# Learned estimates of DFT results for real and hypothetical materials (not simulated directly)

With ML-r2SCAN+rVV10, we obtain for a-Se39In32S29 (remark: a learned potential made the glass) an energy of formation from the elements of -0.48 eV atom⁻¹.

With ML-r2SCAN+rVV10, we obtain for a-Ta2O5-HfO2-Y2O3 (molar ratio 61.5:29.1:9.4) (remark: a learned potential made the glass) an energy of formation from the elements of -3.22 eV atom⁻¹.

With ML-r2SCAN+rVV10, we obtain for a-B0.57Si0.43O0.69N0.69 (remark: a learned potential made the glass) an energy of formation from the elements of -1.76 eV atom⁻¹.

With ML-r2SCAN+rVV10, we obtain for a-Se54Ga24As13Sb9 (remark: a learned potential made the glass) an energy of formation from the elements of -0.38 eV atom⁻¹.

With ML-r2SCAN+rVV10, we obtain for amorphous C53Zn36Sn11 oxide (remark: a learned potential made the glass) an energy of formation from the elements of -1.94 eV atom⁻¹.

With ML-r2SCAN+rVV10, we obtain for a-WO3-B2O3 (molar ratio 88.9:11.1) (remark: a learned potential made the glass) an energy of formation from the elements of -2.23 eV atom⁻¹.

Calculations on amorphous Sb51As9Te40 with ML-r2SCAN+rVV10 (remark: a learned potential made the glass) yield an energy of formation from the elements of 0.05 eV atom⁻¹.

With ML-r2SCAN+rVV10, we obtain for amorphous In48Sn34Ga18 oxide (remark: a learned potential made the glass) an energy of formation from the elements of -1.81 eV atom⁻¹.

With ML-r2SCAN+rVV10, we obtain for amorphous Co33Zn31B20Al16 oxide (remark: a learned potential made the glass) an energy of formation from the elements of -2.15 eV atom⁻¹.

Calculations on amorphous Se51Nb11Si30S8 with ML-r2SCAN+rVV10 (remark: a learned potential made the glass) yield an energy of formation from the elements of -0.45 eV atom⁻¹.

Calculations on a-La2O3-SiO2-P2O5-CaO (molar ratio 24.1:45.4:17.7:12.8) with ML-r2SCAN+rVV10 (remark: a learned potential made the glass) yield an energy of formation from the elements of -3.20 eV atom⁻¹.

Calculations on a-La0.61Ca0.39O0.77N0.36 with ML-r2SCAN+rVV10 (remark: a learned potential made the glass) yield an energy of formation from the elements of -2.58 eV atom⁻¹.

With ML-r2SCAN+rVV10, we obtain for a-MgO-BaO-SiO2 (molar ratio 53:27:20) (remark: a learned potential made the glass) an energy of formation from the elements of -3.05 eV atom⁻¹.

With ML-r2SCAN+rVV10, we obtain for amorphous Mg53In25Sn22 oxide (remark: a learned potential made the glass) an energy of formation from the elements of -2.27 eV atom⁻¹.

With ML-r2SCAN+rVV10, we obtain for a-Al2O3-TiO2 (molar ratio 53.8:46.2) (remark: a learned potential made the glass) an energy of formation from the elements of -3.25 eV atom⁻¹.

With ML-DFT (r2SCAN), we obtain for amorphous Ta72Si28 alloy (remark: a learned potential made the glass) an energy of formation from the elements of -0.23 eV atom⁻¹.